Task: estimate the ML-r2SCAN result for a dilute Ga solute in Co in Fm-3m.
Answer: heat of solution from its element -0.52 eV

Q: What does ML-r2SCAN give for iridium dissolved at low concentration in Au?
A: The heat of solution from its element is 1.30 eV.

Q: What does ML-r2SCAN give for copper dissolved at low concentration in Pd?
A: The heat of solution from its element is -0.19 eV.

Task: estimate the ML-r²SCAN+rVV10 result for a dilute Si solute in Bi in R-3m.
Answer: heat of solution from its element 1.23 eV

Task: estimate the ML-r²SCAN+rVV10 result for a dilute substitutional N atom in Ag in P6_3/mmc.
Answer: heat of solution from its element 2.37 eV

Q: What does ML-r²SCAN+rVV10 give for germanium dissolved at low concentration in P in Cmce, orthorhombic?
A: The heat of solution from its element is 0.67 eV.

Task: estimate the ML-r2SCAN result for barium dissolved at low concentration in bcc La.
Answer: heat of solution from its element 0.58 eV